Output of a DFT surrogate for possibly hypothetical materials (not simulated directly):

| Compound | Space group | Case | Method | RPBE-calculated chlorine adsorption energy ΔE_Cl* [eV] |
|---|---|---|---|---|
| Ba2AgC | P-1 | (010) surface | ML-RPBE | -2.7 |